| Formula | Space group | Theory | Result |
|---|---|---|---|
| Y2Sc3RuSn2 | P4/mmm | ML-r²SCAN | DOS at E_F 0.53 per eV per atom |
| Hf7ZrO16 | P1 | ML-r²SCAN | absolute value of the hydrostatic piezoelectric charge coefficient 5.1 pC/N |
| RhGeTe4 | P2/m | ML-r2SCAN+rVV10 | DOS at E_F 0.39 per eV per atom |
| Ni2FeTe4 | C2/m | ML-r²SCAN | density 7.6 g/cc |
| YCoCuGe2 | I-4m2 | ML-r²SCAN | average interband contribution to Im(ε) in the 800–2500 nm range 25 |
| Cu3Mn4O14 | P42/mnm | ML-r2SCAN+U+rVV10 | Young's modulus of elasticity 237 GPa |
| Pd2CuB2 | P4/mbm | ML-r²SCAN | spectral reflectance R(λ) at 633 nm 47 % |
| Si2AsTe | P-6m2 | ML-r²SCAN | density 4.1 g/cc |